Predictions of a model fitted to DFT for real and hypothetical materials (not simulated directly).

Within ML-r2SCAN, the Mg–Ga exchange defect in Mg2Zr4Ga9Fe9 (Ima2) (charge: 0) is found to have an E_f (close antisite pair) of 0.5 eV.

The In–Mg exchange defect in LaMgIn (P-62m) (charge: 0) was studied in ML-r2SCAN, where its E_f (close antisite pair) equals 0.8 eV.

Within ML-r2SCAN, the Ga–Pt exchange defect in PtGa (Pnma) (charge: 0) is found to have an E_f (close antisite pair) of 2.2 eV.

Within ML-r2SCAN, the Lu–Y exchange defect in Y21Lu2InO36 (I212121) (charge: 0) is found to have an E_f (close antisite pair) of -0.1 eV.

Within ML-r2SCAN, the Ga–Ge exchange defect in Sc3WGa3Ge2 (P-62m) (charge: 0) is found to have an E_f (close antisite pair) of 0.3 eV.

Within ML-r2SCAN, the Rh–Sc exchange defect in Sc3Rh5P2 (P4/mbm) (charge: 0) is found to have an E_f (close antisite pair) of 2.9 eV.

Within ML-r2SCAN, the Au–Al exchange defect in Au6AlSe2 (P21/m) (charge: 0) is found to have an E_f (close antisite pair) of 0.8 eV.

Within ML-r2SCAN+rVV10, the P–Cd exchange defect in ordered Mg0.5Cd0.5GeP2 (I-4) (charge: 0) is found to have an E_f (close antisite pair) of 2.8 eV.

The Ca–Pd exchange defect in CaPd5 (Fm-3m) (charge: 0) was studied in ML-r2SCAN, where its E_f (close antisite pair) equals 1.6 eV.

W and O on each other's sites in WO2 (P42/mnm) (charge: 0) was studied in ML-r2SCAN+U, where its E_f (close antisite pair) equals 12.2 eV.

The Fe–B exchange defect in HoFe3B2 (P6/mmm) (charge: 0) was studied in ML-r2SCAN, where its E_f (close antisite pair) equals 1.9 eV.

The Sr–Gd exchange defect in Sr4GdO(BO3)3 (Cm) (charge: 0) was studied in ML-r2SCAN, where its E_f (close antisite pair) equals 0.7 eV.

Within ML-r2SCAN, the Nd–Co exchange defect in neodymium cobaltite (Pnma) (charge: 0) is found to have an E_f (close antisite pair) of 4.5 eV.

Within ML-r2SCAN+rVV10, In and Se on each other's sites in In3Se4 (R-3m) (charge: 0) is found to have an E_f (close antisite pair) of 2.7 eV.

Sr and Y on each other's sites in Sr2YInTe5 (Cmc21) (charge: 0) was studied in ML-r2SCAN+rVV10, where its E_f (close antisite pair) equals 0.8 eV.

The Hg–Tm exchange defect in TmHg (Pm-3m) (charge: 0) was studied in ML-r2SCAN, where its E_f (close antisite pair) equals 2.1 eV.

Within ML-r2SCAN, the Ni–O exchange defect in Cu2Ni3O5 (P63/mmc) (charge: 0) is found to have an E_f (close antisite pair) of 8.0 eV.

Within ML-r2SCAN, the Hf–Ga exchange defect in HfGa3Se (Pnma) (charge: 0) is found to have an E_f (close antisite pair) of 2.3 eV.

The V–Ta exchange defect in VTaO4 (Cmmm) (charge: 0) was studied in ML-r2SCAN+U, where its E_f (close antisite pair) equals 0.4 eV.

The In–Pd exchange defect in HfPdCuIn (F-43m) (charge: 0) was studied in ML-r2SCAN, where its E_f (close antisite pair) equals 1.4 eV.

Within ML-r2SCAN, the Ba–Ce exchange defect in Li2Ba2CeS5 (C2/m) (charge: 0) is found to have an E_f (close antisite pair) of 1.8 eV.

The Te–S exchange defect in Bi2TeS2 (P4/nmm) (charge: 0) was studied in ML-r2SCAN+rVV10, where its E_f (close antisite pair) equals 0.3 eV.

The Rh–Sb exchange defect in RhSb (P63/mmc) (charge: 0) was studied in ML-r2SCAN, where its E_f (close antisite pair) equals 4.0 eV.

The Ga–Be exchange defect in BeGaSiN3 (Cc) (charge: 0) was studied in ML-r2SCAN, where its E_f (close antisite pair) equals 0.3 eV.